Estimated by a model fitted to DFT

When Cu in an interstitial position adjacent to Ni in an interstitial position in monoclinic hafnium oxide is calculated with ML-DFT-HSE06, the binding energy (Cu(i)^{-} + Ni(i)^{2-} -> (Cu(i)–Ni(i))^{3-}, isolated defects minus complex) is 0.42 eV.